Machine-learning estimates, not calculations

3C-SiC, single Si vacancy directly beside the In_Si substitutional defect | ML-predicted HSE06 | stabilization energy of the pair in In_Si(-1) + v_Si(-1) → In_Si–v_Si(-2): -0.26 eV
monoclinic HfO2 [P21/c], As occupying one O site and a single Ba atom replacing Hf on neighbouring sites | ML-HSE06 | binding energy (positive if they attract) (As_O(-1) + Ba_Hf(-2) → As_O–Ba_Hf(-3)): -0.14 eV
α-quartz SiO2, Cr_i interstitial paired with a Cu_i interstitial | surrogate HSE06 | charge-neutral pair binding energy: 1.91 eV
monoclinic Ga2O3, nearest-neighbor pair of Cl at an O site and As on the O site | ML-estimated HSE06 | defect-pair binding energy for As_O(+1) + Cl_O(+1) → As_O–Cl_O(+2): -0.06 eV
wurtzite GaN, B on Ga's site next to Ba on Ga's site | estimated HSE06 | binding energy (positive if they attract) (B_Ga(0) + Ba_Ga(0) → B_Ga–Ba_Ga(0)): 1.18 eV
c-In2O3, Ca on In's site next to Zn on In's site | surrogate HSE06 | Fermi-level-dependent binding energy at mid-gap: -0.09 eV
β-Si3N4, vacancy of Si next to interstitial Li | surrogate HSE06 | binding energy (positive if they attract) (v_Si(-3) + Li_i(+1) → v_Si–Li_i(-2)): 4.13 eV
wurtzite ZnO [P63mc], Ga substituting for Zn beside a Ca_Zn substitution | ML-HSE06 | complex binding energy with E_F at the valence band's top: 0.05 eV
wurtzite AlN [P63mc], In_Al-N_i complex | surrogate HSE06 | pair binding energy (In_Al(0) + N_i(+2) → In_Al–N_i(+2)): -0.07 eV
diamond-cubic Ge [Fd-3m], nearest-neighbour configuration of the Bi_Ge substitutional defect and a single Mg atom replacing Ge | ML-HSE06 | energy gain upon Bi_Ge(+1) + Mg_Ge(-2) → Bi_Ge–Mg_Ge(-1): 0.83 eV
zinc-blende AlAs [F-43m], F_As-Cl_i pair | surrogate HSE06 | defect-pair binding energy for F_As(0) + Cl_i(+1) → F_As–Cl_i(+1): 2.15 eV
SiGe, ordered as zinc blende (the real alloy is random), 1NN complex of the As-on-Ge substitution with one Se atom in place of a host Ge atom | ML-predicted HSE06 | binding energy (positive if they attract) (As_Ge(+1) + Se_Ge(0) → As_Ge–Se_Ge(+1)): 0.26 eV
zircon, ZrSiO4, N_O-Sr_Si complex | estimated HSE06 | binding energy in the neutral charge state: 1.98 eV
HfZrO4 [Pc], one N atom in an interstitial position as a nearest neighbour of a single O vacancy, an ordered alloy | ML-predicted HSE06 | binding energy (positive if they attract) (v_O(+2) + N_i(+2) → v_O–N_i(+4)): 0.13 eV
silicon, B_Si-H_Si complex | estimated HSE06 | binding energy with pair and constituents neutral: -0.34 eV
crystalline InGaZnO4, with Ga and Zn ordered in rows, Hf on Ga's site next to Sc on Zn's site | surrogate HSE06 | binding energy (positive if they attract) (between neutral defects): -0.15 eV
zinc-blende InP, zirconium at an indium site beside sodium on the indium site | surrogate HSE06 | binding energy (Fermi level at the conduction band's bottom): 0.64 eV
zinc-blende GaAs, Ga occupying one As site as a nearest neighbour of substitutional Cd on the Ga site | ML-estimated HSE06 | fixed-charge binding energy for Cd_Ga(-1) + Ga_As(+1) → Cd_Ga–Ga_As(0): 0.85 eV
quartz-type GeO2, Sb_Ge-Y_Ge pair | estimated HSE06 | binding energy (positive if they attract) (Sb_Ge(+1) + Y_Ge(0) → Sb_Ge–Y_Ge(+1)): 0.4 eV
rock-salt MgO, complex of Ca at a Mg site and a Na atom at an interstitial site | surrogate HSE06 | binding energy in the neutral charge state: -0.01 eV
monoclinic ZrO2, single Se atom replacing O and one Al atom in place of a host Zr atom on neighbouring sites | ML-HSE06 | complex binding energy with E_F at mid-gap: 1.18 eV
α-Al2O3, 1NN complex of the Fe-on-Al substitution with Zn occupying one Al site | ML-HSE06 | energy lowering upon pairing, Fe_Al(+1) + Zn_Al(0) → Fe_Al–Zn_Al(+1): 0.63 eV